# Values estimated by a neural network (not first-principles results)

We ran ML-r2SCAN meta-GGA on the Ta3Sn–Si(110) interface and found that its interfacial energy σ is 0.5 J m-2.

When the Ta2C–c-BN(001) interface is calculated with ML-r2SCAN meta-GGA, the interfacial energy σ is 3.9 J m-2.

We ran ML-r2SCAN meta-GGA on the AuCu–Ge(110) interface and found that its interfacial energy σ is 0.7 J m-2.

When the Hf2Ga–H-terminated diamond(111) interface is calculated with ML-r2SCAN meta-GGA, the interfacial energy σ is 0.7 J m-2.

We ran ML-r2SCAN meta-GGA on the GdSi–ZnO(000-1) interface and found that its interfacial energy σ is -4.2 J m-2.

We ran ML-r2SCAN meta-GGA on the TaAl3–AlN(10-10) interface and found that its interfacial energy σ is 2.2 J m-2.

We ran ML-r2SCAN meta-GGA on the TiCu2Al–β-Ga2O3(100) interface and found that its interfacial energy σ is -1.6 J m-2.

We ran ML-r2SCAN meta-GGA on ScCu on Ge(001) and found that its interfacial energy σ is -1.0 J m-2.

When the ZrSi–β-Ga2O3(100) interface is calculated with ML-r2SCAN meta-GGA, the interfacial energy σ is -1.9 J m-2.

When TiZn2 on GaAs(001) is calculated with ML-r2SCAN meta-GGA, the interfacial energy σ is 0.5 J m-2.

When the HfH2–AlN(10-10) interface is calculated with ML-r2SCAN meta-GGA, the interfacial energy σ is 2.1 J m-2.

We ran ML-r2SCAN meta-GGA on VB on CdZnTe2(001) and found that its interfacial energy σ is 2.3 J m-2.

When the Y3Au2–CdZnTe2(001) interface is calculated with ML-r2SCAN meta-GGA, the interfacial energy σ is -1.0 J m-2.

When ZrC on AlGaSb2(110) is calculated with ML-r2SCAN meta-GGA, the interfacial energy σ is 0.7 J m-2.

We ran ML-r2SCAN meta-GGA on the VNi3–AlP(001) interface and found that its interfacial energy σ is 0.8 J m-2.

We ran ML-r2SCAN meta-GGA on CaSi on In2AsP(001) and found that its interfacial energy σ is -0.6 J m-2.

We ran ML-r2SCAN meta-GGA on the Pt3Pb–c-BN(110) interface and found that its interfacial energy σ is 3.5 J m-2.

We ran ML-r2SCAN meta-GGA on Y3Si5 on AlGaSb2(001) and found that its interfacial energy σ is 0.3 J m-2.

When Hf2Ni on c-BN(110) is calculated with ML-r2SCAN meta-GGA, the interfacial energy σ is 2.5 J m-2.

When the RhSn2–GaAs(001) interface is calculated with ML-r2SCAN meta-GGA, the interfacial energy σ is 0.9 J m-2.

We ran ML-r2SCAN meta-GGA on the Er5Si3–Si(001) interface, with segregated Sc and found that its interfacial energy σ is 0.4 J m-2.

We ran ML-r2SCAN meta-GGA on ErS on AlN(000-1) and found that its interfacial energy σ is 1.2 J m-2.

We ran ML-r2SCAN meta-GGA on VNi2 on AlGaSb2(001) and found that its interfacial energy σ is 0.7 J m-2.

We ran ML-r2SCAN meta-GGA on the HfNi2Ga–H-terminated diamond(110) interface and found that its interfacial energy σ is 0.6 J m-2.

We ran ML-r2SCAN meta-GGA on the Pt–GaP(001) interface and found that its interfacial energy σ is -0.8 J m-2.

When ErH2 on AlGaSb2(001) is calculated with ML-r2SCAN meta-GGA, the interfacial energy σ is 0.3 J m-2.

We ran ML-r2SCAN meta-GGA on the Zr6FeAl2–BeTe(001) interface and found that its interfacial energy σ is 0.2 J m-2.

When the Pd2B–Ge(001) interface is calculated with ML-r2SCAN meta-GGA, the interfacial energy σ is 0.3 J m-2.

When the VN–CdSe(10-10) interface is calculated with ML-r2SCAN meta-GGA, the interfacial energy σ is 0.6 J m-2.

When the EuSi2–N-terminated diamond(001) interface is calculated with ML-r2SCAN meta-GGA, the interfacial energy σ is 2.0 J m-2.

When Sc5Si3 on H-terminated diamond(001) is calculated with ML-r2SCAN meta-GGA, the interfacial energy σ is 1.8 J m-2.

When the Hf2Cu–O-terminated diamond(001) interface is calculated with ML-r2SCAN meta-GGA, the interfacial energy σ is -5.7 J m-2.